Estimated by a model fitted to DFT

monoclinic MoO2(010)/ZrRh3(111) interface
functional: ML-predicted r2SCAN+rVV10
work of separation: 2.81 J/m²

Fm-3m HfN(100) on P21/m NbSe3(10-1)
functional: ML-predicted r2SCAN+rVV10
work of separation: 1.34 J/m²

Ti6Ge5(110)/HfSe3(001) interface
functional: ML-predicted r2SCAN+rVV10
remark: this method failed a lab check: work of separation
work of separation: 1.95 J/m²

R-3m PdCoO2(0001) on I-42d CuInTe2(110)
functional: ML-predicted r2SCAN+rVV10
remark: this method failed a lab check: work of separation
work of separation: 2.51 J/m²

WSi2(001)/B6As(10-11) interface
functional: ML-predicted r2SCAN+rVV10
remark: this method failed a lab check: work of separation
work of separation: 3.11 J/m²

HfIr3(100)/CuS2(100) interface
functional: ML-predicted r2SCAN+rVV10
work of separation: 3.58 J/m²

SiSe2(010)/LiRhO2(10-14) interface
functional: ML-predicted r2SCAN+rVV10
work of separation: 0.63 J/m²

Cr2AlC(0001)/In(110) interface
functional: ML-predicted r2SCAN+rVV10
work of separation: 3.02 J/m²

Cr3C2(101)/ZnSnP2(101) interface
functional: ML-predicted r2SCAN+rVV10
remark: this method failed a lab check: work of separation
work of separation: 2.54 J/m²

cubic La(111)/Th(110) interface
functional: ML-predicted r2SCAN+rVV10
work of separation: 2.04 J/m²

ZrMo2(111)/TaNi3(010) interface
functional: ML-predicted r2SCAN+rVV10
work of separation: 5.35 J/m²

ZrSi2(001)/AgGaTe2(110) interface
functional: ML-predicted r2SCAN+rVV10
remark: this method failed a lab check: work of separation
work of separation: 1.14 J/m²